ReTcSb4P4 (P-1); ML-DFT-r2SCAN; CBM effective mass 0.68 m0
C4H10O6Zn (C2/c); ML-r2SCAN+rVV10; CBM effective mass 3.0 m0
SrGa4Te7 (Pmn21); ML-r2SCAN+rVV10; CBM effective mass 0.48 m0
KLiPbF6 (P-31c); ML-r2SCAN+rVV10; CBM effective mass 1.26 m0
Li7UVNi3O11 (R3); ML-r2SCAN+rVV10; CBM effective mass 11.5 m0
Ca6Y2FeAg3S3O9 (P1); ML-DFT-r2SCAN; CBM effective mass 18.3 m0
Ag2MnVF6 (R3); ML-r2SCAN+U; CBM effective mass 0.52 m0
KCdScCl6 (P-31c); ML-r2SCAN+rVV10; CBM effective mass 10.3 m0
Fr3CsLi2Rh2Cl12 (C2); ML-r2SCAN+rVV10; CBM effective mass 3.3 m0
RuO(OH) (P21/c); ML-DFT-r2SCAN; CBM effective mass 2.49 m0
SrZn2IrO6 (P21/c); ML-DFT-r2SCAN; CBM effective mass 3.6 m0
NbPbS6 (C2); ML-r2SCAN+rVV10; CBM effective mass 0.95 m0
iridium(III) selenide (R-3c); ML-DFT-r2SCAN; CBM effective mass 0.98 m0
Cs6K3AcY2I18 (C2/c); ML-r2SCAN+rVV10; CBM effective mass 3.2 m0
K2H2SnF8 (P1); ML-DFT-r2SCAN; CBM effective mass 0.85 m0
Li3Ca2TaO6 (C2/m); ML-DFT-r2SCAN; CBM effective mass 1.43 m0
B10H22N2O (C2/c); ML-r2SCAN+rVV10; CBM effective mass 2.66 m0
Rb3CaHg2Ge3Se12 (P21/c); ML-DFT-r2SCAN; CBM effective mass 2.13 m0
Ni2AgCuI4 (I-42m); ML-r2SCAN+rVV10; CBM effective mass 2.18 m0
Ba3BiAs (P2/m); ML-r2SCAN+rVV10; CBM effective mass 0.29 m0
C12H11F3N6 (P-1); ML-r2SCAN+rVV10; CBM effective mass 7.3 m0
Bi2TeSeI2 (Pm); ML-r2SCAN+rVV10; CBM effective mass 0.30 m0
SrZr2As2O10 (P63mc); ML-DFT-r2SCAN; CBM effective mass 1.00 m0
Pb14H36Cd2Cl8N6 (P-1); ML-r2SCAN+rVV10; CBM effective mass 0.59 m0
trimagnesium phosphate (Cmce); ML-DFT-r2SCAN; CBM effective mass 0.47 m0
Mg3AsN (P4/mbm); ML-DFT-r2SCAN; CBM effective mass 0.33 m0
Tl3Gd2ScS6 (C2/m); ML-r2SCAN+rVV10; CBM effective mass 1.44 m0
Y2TiCo2CuSn3S8 (C2/c); ML-DFT-r2SCAN; CBM effective mass 1.74 m0
Mg4Te3S (R3m); ML-r2SCAN+rVV10, without spin-orbit coupling, over all directions; CBM effective mass 0.260 m0
La2GeAt2 (P-3m1); ML-r2SCAN+rVV10; CBM effective mass 0.38 m0
C6H7NO3 (P21/m); ML-r2SCAN+rVV10; CBM effective mass 4.3 m0
Be16H15AgCl4O3S (P-1); ML-r2SCAN+rVV10; CBM effective mass 1.50 m0